{"compound": "ordered Ga0.5Al0.5As", "space_group": "Pmc21", "system": "substitutional magnesium on the aluminum site (Mg(Al))", "method": "an ML model of the study of a defect (r²SCAN, against HSE06's band edges)", "remark": "further charges may be stable", "defect's formation energy in mid-gap, under the growth that favours it [eV]": 0.20}
{"compound": "Li2MgSnSe4", "space_group": "I-4", "method": "ML-B3LYP", "static dielectric constant": 7.3}
{"compound": "(211)-oriented Ti4O3N surface", "space_group": "Pm-3m", "method": "ML-r²SCAN", "surface energy [J/m²]": 1.44}
{"compound": "hexagonal Al5C3N(0001) with a monoclinic yttrium disilicate (110) overlayer", "method": "ML-r²SCAN+rVV10", "remark": "this method failed a lab check", "work of separation [J/m²]": 1.02}
{"compound": "AgPt2S3", "space_group": "P-3m1", "method": "ML-r²SCAN and r²SCAN+rVV10", "electronic permittivity": 18.0}
{"compound": "hexagonal PtSb(10-10) with a monoclinic tantalum triselenide (001) overlayer", "method": "ML-r²SCAN+rVV10", "remark": "this method failed a lab check", "work of separation [J/m²]": 0.46}
{"compound": "(010)-oriented Mg2VO4Br surface", "space_group": "Pbcm", "system": "from the bulk band edges", "method": "ML-HSE", "ionization potential [eV]": 8.17}
{"compound": "EuIn2", "space_group": "I41/amd", "method": "ML-GGA-PBEsol", "resistivity at 300 K [μΩ cm]": 34.2}